The following values are all machine-learning estimates of the named functional's results, rather than calculations or measurements. Some random noise has been added.

Our ML-DFT (r2SCAN) estimate of the work of separation (relaxed, with the impurity staying on whichever surface gives the lower energy) for the Sn(100)/rhenium diboride-structured ReB2(11-20) boundary decorated with 12.5 sulfur atoms per square nanometre (remark: not checked against measurements) is 0.00 J m⁻².
System: the Sn(100)/tugarinovite-structured MoO2(010) stack with a sheet density of 7.4e14 phosphorus atoms per cm² between the layers (remark: not checked against measurements); functional: ML-DFT (r2SCAN); relaxed interfacial work of separation: 0.19 J m⁻².
The value we adopt for the ML-r2SCAN+rVV10 separation energy per unit area (after relaxation, impurity kept on the side that minimizes the energy) of Sr-terminated cubic perovskite-structured SrMoO3(001) covered first with aluminum at an areal density of 7.6 nm^-2 and then with Cu(111) (remark: this method has passed no lab check, and failed one on pairs that react) is 2.1 J m⁻².
Going by ML-r2SCAN+rVV10, the relaxed separation work (lower of the values for leaving the impurity on the film or on the substrate) for the TiN(001)/B-terminated aluminium diboride-structured MgB2(0001) interface with sulfur at 10.2 atoms per nm² (remark: this method has passed no lab check, and failed one on pairs that react) should be 1.22 J m⁻².
